Learned estimates of DFT results for possibly hypothetical materials:

Task: estimate the ML-HSE06 hybrid DFT result for WOF4 (I4).
Answer: reflectance in the transparent region below the gap 0.0520

Task: estimate the ML-r2SCAN meta-GGA result for hexagonal Al$_{2}$CoSrV$_{6}$W (P$\bar{6}$2m).
Answer: minimum reflectance of the dip 51.2 %

Q: What does ML-r2SCAN meta-GGA give for Er5Mg24 (I-43m)?
A: The E$_{coh}$ (SOC) is 2.20 eV/atom.

Q: What does ML-r2SCAN meta-GGA give for CrTi2H4 (Fd-3m)?
A: The magnitude of the spin polarization at the Fermi level is 32.6 %.

Q: What does ML-r2SCAN meta-GGA give for rhombohedral Ga$_{6}$Mg$_{2}$O$_{18}$SrTi$_{3}$ (R3)?
A: The stabilisation energy of the hole polaron is 414 meV.

Task: estimate the ML-r2SCAN meta-GGA result for the (10-10) surface of Y3AgSnS7 (P63).
Answer: predicted band gap at the surface 1.92 eV

Task: estimate the ML-r2SCAN meta-GGA result for tetragonal Ca$_{3}$K$_{3}$Mo$_{4}$Na$_{2}$Nb$_{4}$O$_{24}$ (P4/mmm).
Answer: μ$_{0M}$ 0.006 T

Task: estimate the ML-r2SCAN meta-GGA result for Ir7Cu16 (I-42m).
Answer: DOS(E$_{F}$) 0.575 per eV per atom

Q: What does ML-r2SCAN meta-GGA give for the orthorhombic Al$_{3}$GeN$_{5}$Zn (101) surface (P222$_{1}$) (from the bulk band edges)?
A: The electron affinity χ is 2.52 eV.

Task: estimate the ML-r2SCAN meta-GGA result for Sr3MgZr2O8 (C2/c).
Answer: zero-point energy correction 56.4 meV/atom

Q: What does ML-HSE06 hybrid DFT give for Cs2ThCl6 (P-3m1)?
A: The electronic polarizability is 26.6 Å³ per formula unit.

Q: What does ML-r2SCAN+rVV10 with HSE06 band edges give for the trigonal Mg$_{3}$Sb$_{2}$(0001)/cubic Cu$_{3}$TaS$_{4}$(110) interface?
A: The CBO (Mg$_{3}$Sb$_{2}$ − Cu$_{3}$TaS$_{4}$) is -0.48 eV.